- Ag₂HgGeTe₂S₂ (C2, no. 5), nitrogen incorporated on the sulfur sublattice (NS): an ML model of the study of a defect (r²SCAN+rVV10, against HSE06's band edges) (remark: further charges may be stable) defect formation energy at mid-gap under the most favorable growth conditions 2.95 eV